Calculated results with some random noise added

| Crystal | Space group | System | Method | Remark | Result |
|---|---|---|---|---|---|
| low quartz (SiO₂) | - | substitutional carbon impurity at the oxygen site paired with a substitutional sulfur impurity at the oxygen site | approximate HSE06 | - | (1+/0) defect level above the top of the valence band 3.69 eV |
| cubic BN | - | substitutional carbon impurity at the nitrogen site | approximate HSE06 | - | (1+/0) defect level above the top of the valence band 0.46 eV |
| monoclinic HfO2 | P21/c | F on O's site next to Sr on Hf's site | approximate HSE06 | - | binding energy of the complex (positive if bound) for Fermi energy at the conduction band edge 0.76 eV |
| HfSiO4 | I41/amd | N on O's site next to Ti on Hf's site | approximate HSE06 | - | (2-/3-) defect level above the top of the valence band 7.07 eV |
| monoclinic ZrO₂ | - | substitutional calcium impurity at the zirconium site paired with a substitutional hafnium impurity at the zirconium site | approximate HSE06 | - | binding energy of the complex (positive if bound) for Fermi energy at the conduction band edge 0.43 eV |
| cubic Sc₂O₃ | - | substitutional fluorine impurity at the oxygen site paired with the hydrogen interstitial | approximate HSE06 | - | binding energy of the complex (positive if bound) for F_O[1+] + Hᵢ[1+] → (F_O-Hᵢ)[2+] -0.09 eV |
| β-Si₃N₄ | P6₃/m, no. 176 | substitutional phosphorus impurity at the silicon site paired with a substitutional phosphorus impurity at the silicon site | approximate HSE06 | some electrons of P_Si–P_Si(-4) may be the host's own; P_Si–P_Si(-4) may not be converged; P_Si–P_Si(-6) may not be converged; some electrons of P_Si–P_Si(-6) may be the host's own | (4-/6-) defect level above the top of the valence band 6.25 eV |
| α-GaN | - | substitutional beryllium impurity at the gallium site paired with a substitutional oxygen impurity at the nitrogen site | approximate HSE06 | - | binding energy of the complex (positive if bound) for neutral pair from neutral constituents 3.55 eV |